Estimates, from a fitted model

For each compound: ML-estimated energy gap [electron-volts]; ML-estimated mean atomic volume [Å³]; ML-estimated compression modulus [GPa]
Cu3Cl2Se2 = 1.3, 20.3, 41.4
H3Sc = 2.4, 7.72, 89
CsYbHgS3 = 2.5, 27.6, 32.0
Ba4SiS2.4Te3.6Co0.005 = 2.1, 33.7, 33.4
CsLaZnSe3 = 2.8, 32.0, 22.4
KPOF4 = 8.4, 15.07, 17.3
ScRbTe2 = 1.7, 33.6, 31.4
Rb2NbAgO4 = 3.5, 20.3, 36.4
Cs2K3F5 = 10.2, 22.0, 29.1
K4Zr3Se14 = 1.9, 28.1, 25.1
NaB3 = 2.0, 11.06, 88
Eu2MnSi2S6O = 2.5, 22.4, 51
Li2GeMoO6 (R3, no. 146) = 3.5, 10.48, 84
RbZn2N3O7 = 3.4, 13.99, 32.4
MgIn2Se3.7Te0.3 = 1.9, 28.4, 34.1
BiPdSeO = 0.43, 17.86, 93
Dy3Al0.47In0.03GeS7 = 2.5, 21.2, 72
Ca2NdNbO6 = 3.9, 13.54, 137
Ti0.8Ge0.2O2 (P42/mnm, no. 136) = 3.0, 10.27, 215
La3AsS5F2 = 2.6, 21.7, 63
GeK2O6Te (R3) = 4.2, 14.11, 70
ZnAl1.33Ga0.67O4 = 5.8, 9.78, 202
In0.8Ga0.2AlS3 = 3.1, 23.0, 39.0
RbInBr4 = 3.8, 36.9, 10.4
Rb2Sn2Co3O8 = 2.4, 14.94, 82
Ti2SBr2 = 0.9, 21.7, 30.4
CsTeO2 = 3.3, 23.5, 22.9
K2RbBiCl6 = 3.3, 31.8, 15.0
Mg6Ge6S24H12 = 3.5, 19.65, 29.4
Be2SiGeP4 = 1.8, 16.95, 98
Na2Sr0.8Ca0.2V4O12 = 2.9, 14.69, 44.8
SrFeSeO = 1.5, 20.4, 61